## Sc2GeAl2 [Amm2]
ML-r2SCAN results
lowest unscreened intraband plasma energy over electric-field directions: 3.12 eV

## BaTi₃Ag₃ [No. 59]
ML-r2SCAN results
lowest unscreened intraband plasma energy over electric-field directions: 1.35 eV

## ScBe2Ge3 [C2/m]
ML-r2SCAN results
lowest unscreened intraband plasma energy over electric-field directions: 2.49 eV

## Mg₄ScNbZnSi [No. 129]
ML-r2SCAN results
lowest unscreened intraband plasma energy over electric-field directions: 2.39 eV

## Hf₇ScTa₄C₁₁ [No. 71]
ML-r2SCAN results
lowest unscreened intraband plasma energy over electric-field directions: 4.50 eV

## Mg2Rh5B3 [P4/mbm]
ML-r2SCAN results
lowest unscreened intraband plasma energy over electric-field directions: 3.43 eV

## LaIr₂Ga [No. 59]
ML-r2SCAN results
lowest unscreened intraband plasma energy over electric-field directions: 2.34 eV

## Zr₃Ru₂ [No. 127]
ML-r2SCAN results
lowest unscreened intraband plasma energy over electric-field directions: 2.80 eV